Estimates, from a fitted model

Each compound, then its ML-estimated direct bandgap [eV]
Li₂N₂O₄ | 4.30
Zr₃Eu₂Ge₅N₁₂ | 2.16
BaHf0.92Ti0.08N2 | 2.11
Nb0.5Hf0.4N0.6O1.5 | 2.85
AgDySrS₃ | 2.86
Ge₀.₂₁Sn₀.₇₉O | 2.53
ZrNCl₀.₉Br₀.₁ | 3.20
SnAg₂CdTe₄ [I4̄, No. 82] | 0.84
InGdP₂ | 1.62
NdNaSe₂ | 3.39
YCsI₄ | 3.62
In₆Cd₈Mg₃Te₂Se₁₈ | 1.79
Bi₂Mn₂O₇ | 1.62
Cu₂AgAsS₄ | 1.61
SrTbCuSe3 | 2.23
EuRb₃Br₆ | 2.25
In₂.₀₀₅Sc₀.₀₈S₃ | 2.51
Cs5Ba3Yb2As3S16 | 1.75
Ba₃As₂ (barium arsenide) | 0.88
BiCuS₂O₈ | 2.75
Rb₂SeBr₆ | 2.54
Zr₂N₂Se [P6₃/mmc, No. 194] | 2.59
Si₃H₁₈N₃Bi₂I₉ | 2.20
AgDySrSe₃ | 2.40